Estimates for ideal, clean interfaces

## film of V5Si3(100) on Ag2O3(010)
ML-predicted r2SCAN+rVV10 results
remark: this method failed a lab check: work of separation
work of separation: 8.21 J/m²

## film of V(110) on ZrB12(110)
ML-predicted r2SCAN+rVV10 results
work of separation: 5.93 J/m²

## film of Nb5B6(010) on MgO(100)
ML-predicted r2SCAN+rVV10 results
remark: this method failed a lab check: work of separation
work of separation: 0.95 J/m²

## film of Ti2AlN(0001) on SrH2(001)
ML-predicted r2SCAN+rVV10 results
remark: this method failed a lab check: work of separation
work of separation: 1.73 J/m²

## Co(0001) on Mo2B(101) (CuAl2 structure)
ML-predicted r2SCAN+rVV10 results
remark: this method has passed no lab check, and failed one on pairs that react
work of separation: 4.48 J/m²

## Au(111) on B-terminated aluminium diboride-structured MgB2(10−14)
ML-predicted r2SCAN+rVV10 results
remark: this method has passed no lab check, and failed one on pairs that react
work of separation: 2.25 J/m²

## film of Na(100) on ScNiSb(110)
ML-predicted r2SCAN+rVV10 results
remark: this method failed a lab check: work of separation
work of separation: 1.08 J/m²

## Fm-3m Rh2P(100) on Pnma PrScO3(001)
ML-predicted r2SCAN+rVV10 results
remark: this method failed a lab check: work of separation
work of separation: 2.1 J/m²

## Pm-3m Ca3BiN(110) on P-4m2 AlGaAs2(112) [zincblende (110)]
ML-predicted r2SCAN+rVV10 results
work of separation: 0.81 J/m²

## I4/mcm Nb5Si3(101) on Pnma LaInO3(110)
ML-predicted r2SCAN+rVV10 results
remark: this method failed a lab check: work of separation
work of separation: 2.74 J/m²

## Fm-3m TbTe(100) on Im-3m Cr(111)
ML-predicted r2SCAN+rVV10 results
work of separation: 1.8 J/m²

## film of KMgH3(100) on GaAs(100)
ML-predicted r2SCAN+rVV10 results
work of separation: 0.97 J/m²

## film of Fe3O4(111) on WSe2(0001)
ML-predicted r2SCAN+rVV10 results
remark: this method failed a lab check: work of separation
work of separation: 0.26 J/m²

## film of fcc Co(111) on hexagonal GaN(10-10)
ML-predicted r2SCAN+rVV10 results
remark: this method failed a lab check: work of separation
work of separation: 2.32 J/m²

## film of Mg2NF(001) on LaCuO2(01-12)
ML-predicted r2SCAN+rVV10 results
work of separation: 0.96 J/m²

## film of Ti3InN(110) on monoclinic Ga2O3(100)
ML-predicted r2SCAN+rVV10 results
remark: this method failed a lab check: work of separation
work of separation: 2.62 J/m²